Surrogate-model predictions

monoclinic HfZrO<sub>4</sub> (HZO) [No. 7], pair made of a Mg substitutional on Zr and a W substitutional on Hf (Mg<sub>Zr</sub>–W<sub>Hf</sub>), ordered mixed crystal | surrogate HSE06 (remark: shallow levels aren't counted) | (5-/6-) defect level above the top of the valence band 5.56 eV
3C-silicon carbide, pair made of an O substitutional on C and a Sb substitutional on Si (O<sub>C</sub>–Sb<sub>Si</sub>) | ML-estimated HSE06 (remark: shallow levels aren't counted) | (3+/2+) defect level above the top of the valence band 0.37 eV